Compound, Symmetry, Case, Theory, Median lifetime (heat carriers) [ps]
Ra₂GeTe₂S₂, P2₁/m, for T = 300 K, ML-r2SCAN+rVV10, 14.6
Ba₃CoScO₆, R-3c, for T = 300 K, ML-r2SCAN+U, 11.5
Zn₃Si₂O₇, C222₁, for T = 300 K, ML-r²SCAN, 32.2
Sr₂Cu₂GaS₁₂, P-1, for T = 300 K, ML-r²SCAN, 6.7
SmBiAl₂Mo₂O₁₂, P-3, for T = 300 K, ML-r2SCAN+U, 4.6
LaZnAsO, P4/nmm, for T = 300 K, ML-r²SCAN, 10.7
Li₆MnSe₄, P6₃mc, for T = 300 K, ML-r2SCAN+rVV10, 14.8
BeV₂O₆, R3m, for T = 300 K, ML-r²SCAN, 1.96
Sr₂Li₂SbP, P-6m2, for T = 300 K, ML-r2SCAN+rVV10, 8.8
KNbSi2O7, P4bm, at 300 K, ML-r²SCAN, 0.95
NaZn₃F₇, C2/c, for T = 300 K, ML-r²SCAN, 3.94
Ca₂BrClF₂, P4mm, for T = 300 K, ML-r2SCAN+rVV10, 3.53
GeAu₂SiTe₃S, P1, for T = 300 K, ML-r2SCAN+rVV10, 8.1
BiNbO4, Pnna, at 300 K, ML-r²SCAN, 4.4
Sr₂SnO₄, Pbam, for T = 300 K, ML-r²SCAN, 11.6
Li₄SiO₄, P4₂/n, for T = 300 K, ML-r²SCAN, 5.9
Ca2Al2GeS7, P21, at 300 K, ML-r²SCAN, 2.83
Ba₂LaNbO₆, C2/m, for T = 300 K, ML-r²SCAN, 0.73
RaSm₂O₄, Pnma, for T = 300 K, ML-r²SCAN, 12.6
Tl₆Sn₂Te₃Se₂₂, C2/m, for T = 300 K, ML-r2SCAN+rVV10, 9.9
AgBiF₄, I4/mcm, for T = 300 K, ML-r²SCAN, 3.89
AlNbO₄, C2/m, for T = 300 K, ML-r²SCAN, 15.2
Na₃La₂As₃P₈, C2/c, for T = 300 K, ML-r²SCAN, 6.3
Sr3MnSb2O9, Cc, at 300 K, ML-r2SCAN+U, 3.86